## Al3Mg2Te (P-43m)
ML-r2SCAN results
bulk over shear modulus: 3.42

## BaSr4Hf2Si4O17 (Cm)
ML-r2SCAN results
bulk over shear modulus: 1.92

## GaPtHo (Pnma)
ML-r2SCAN results
bulk over shear modulus: 3.56

## SnScBa (P4/nmm)
ML-r2SCAN results
bulk over shear modulus: 1.66

## C6H4Cl2CuN2O (P2_1/m)
ML-r2SCAN+rVV10 results
bulk over shear modulus: 2.26

## AgSc2Se (P6_3/mmc)
ML-r2SCAN results
bulk over shear modulus: 2.64

## Ca5MgGa4 (P4/mmm)
ML-r2SCAN results
bulk over shear modulus: 1.49

## La2Ga3Pd3 (P42mc)
ML-r2SCAN results
bulk over shear modulus: 5.23

## In2NbLa3 (C2/m)
ML-r2SCAN results
bulk over shear modulus: 2.52

## LaAlPd2 (Fm-3m)
ML-r2SCAN results
bulk over shear modulus: 5.17

## Tl2Bi2SnO6 (P-3)
ML-r2SCAN+rVV10 results
bulk over shear modulus: 1.76

## Ni4BiSb3 (P-6m2)
ML-r2SCAN results
bulk over shear modulus: 2.45

## ScAl8InAg2Se16 (P212121)
ML-r2SCAN+rVV10 results
bulk over shear modulus: 2.21

## Ru7Ca2O18 (P-1)
ML-r2SCAN results
bulk over shear modulus: 2.06

## Al6AuMgBa2 (P4mm)
ML-r2SCAN results
bulk over shear modulus: 1.53

## Al2PtCaSi (I4mm)
ML-r2SCAN results
bulk over shear modulus: 1.89